# Learned estimates of DFT results for known or invented materials (not simulated directly)

* In$_{x}$Al$_{1-x}$P (x = 0.125)/AlAs$_{1-x}$Sb$_{x}$ (x = 0.25), coherently strained to (001)-oriented GaP: ML-HSE06 + SOC (remark: this method failed a lab check) CBM of AlAs$_{0.75}$Sb$_{0.25}$ relative to In$_{0.125}$Al$_{0.875}$P -0.08 eV
* CH4BaN6O4 in P-1: ML-DFT-HSE06 estimated energy gap 4.98 eV
* PdGeSO$_{6}$ in P$\bar{3}$1c, #163: ML-DFT-r2SCAN effective hole mass 5.4 m₀
* (0 1 1) CaCu$_{5}$Ag surface in Pnma, #62: ML-DFT-r2SCAN adsorption energy E$_{ads}$ of O at the r2SCAN level -0.92 eV
* CuZr21TeP28 in No. 166: ML-DFT-r2SCAN plasma frequency ω$_{p}$ 2.14 eV
* LiZr4Fe3Se5 in I4/mmm: ML-DFT-r2SCAN estimated energy gap 0.00 eV
* NiFe$_{3}$ in I4/mmm, #139: ML-DFT-r2SCAN plasma frequency ω$_{p}$ 6.77 eV
* MgAl$_{2}$O$_{4}$ (100) (Fd$\bar{3}$m) on top of SrCaSn (101) (Pnma): ML-r2SCAN+rVV10 (remark: this method failed a lab check) work of interfacial separation 2.13 J m⁻²
* Ba$_{4}$Ni$_{2}$O$_{7}$ in Cmce, #64: ML-r2SCAN+U and HSE06 high-frequency dielectric constant 4.78
* Ga$_{2}$AlV$_{3}$O$_{12}$ in P$\bar{1}$, #2: ML-G0W0 with spin-orbit coupling estimated energy gap 4.76 eV
* LiGdSi$_{2}$N$_{4}$ in Pc, #7: ML-DFT-r2SCAN (remark: without LO-TO splitting) maximum zone-center phonon frequency (no LO-TO splitting) 974 cm-1
* BiSb$_{3}$S$_{6}$ in Pmc2$_{1}$, #26, Sb monovacancy, growth conditions most conducive to defect formation: ML-r2SCAN+rVV10 with HSE06 band edges (remark: further charges may be stable) defect formation energy with E$_{F}$ halfway between the VBM and CBM 0.83 eV
* BaCr$_{4}$SbAs$_{2}$O$_{13}$ in P2$_{1}$/c, #14: ML-r2SCAN+U estimated energy gap 1.83 eV
* amorphous Al$_{0.72}$Mg$_{0.28}$O$_{1.36}$: ML-DFT-r2SCAN (remark: a learned potential made the glass) static k value 8.7
* Ba2InSbO6 in Fm-3m, F on O's site: ML-DFT-HSE06 (remark: further charges may be stable) transition level ε(+/0) measured from the VBM 2.62 eV
* AuGaCr$_{4}$S$_{8}$ in R3m, #160: ML-DFT-HSE06 estimated energy gap 0.96 eV
* amorphous Ge35Al12S53: an ML model of a learned potential volumetric mass density 3.17 g/cm3
* Fm-3m Al(111) on Ia-3d Gd3Ga5O12(110): ML-r2SCAN+rVV10 with HSE06 band edges (remark: this method failed a lab check; 4f levels left out) electron injection barrier 0.96 eV
* La$_{4}$Y$_{3}$Ga$_{2}$Pt$_{6}$Au in P3, #143: ML-DFT-r2SCAN estimated energy gap 0.00 eV
* amorphous B52Al48 oxynitride with 24% N: ML-r2SCAN+rVV10 (remark: a learned potential made the glass) energy of formation from the elements -2.38 eV/atom
* Co2Ge in Pnma: ML-DFT-r2SCAN shear modulus 76 GPa
* Rb$_{3}$Ag$_{3}$BiPdF$_{13}$ in P$\bar{3}$m1, #164: ML-DFT-r2SCAN estimated energy gap 0.76 eV
* (0 1 0) Sr$_{2}$Cl$_{3}$F$_{13}$ surface in P$\bar{1}$, #2: ML-DFT-r2SCAN ionization potential 8.37 eV
* Cd (0001)/1L MoS$_{2}$: ML-r2SCAN+rVV10 unrelaxed work of separation W$_{sep}$ 0.49 J m⁻²